Machine-learning estimates, not calculations

| crystal | theory | separation work [J/m²] |
|---|---|---|
| Y<sub>3</sub>TaO<sub>7</sub>(110) deposited on Te<sub>3</sub>SeO<sub>8</sub>(001) | ML-predicted r2SCAN+rVV10 | 0.7 |
| Imma BaAg2(011) on Pm-3m SmRh(100) | ML-predicted r2SCAN+rVV10 | 2.1 |